A fitted model's guesses for possibly hypothetical materials (not calculations).

Calculations on NbPd9Y2 [P4/mmm] with ML-r2SCAN yield a Drude plasma frequency of 3.18 eV. With ML-r2SCAN, we obtain for V5S2N [Pbam] a Drude plasma frequency of 2.13 eV. With ML-r²SCAN, from the Fermi surface, we obtain for Al3WY3 [Fd-3m] a mean plasma frequency of 1.82 eV. With ML-r2SCAN, we obtain for Ca3La2Pt4Sb6 [P-62m] a Drude plasma frequency of 2.81 eV. Calculations on Ba2GaMg3Pd4 [P-4m2] with ML-r2SCAN yield a Drude plasma frequency of 3.85 eV. Calculations on NTi3 [I-4] with ML-r2SCAN yield a Drude plasma frequency of 1.47 eV. Calculations on BiLiRh [P63/mmc] with ML-r2SCAN yield a Drude plasma frequency of 5.45 eV. Calculations on Ca3HfPt4 [P4/mmm] with ML-r2SCAN yield a Drude plasma frequency of 4.85 eV.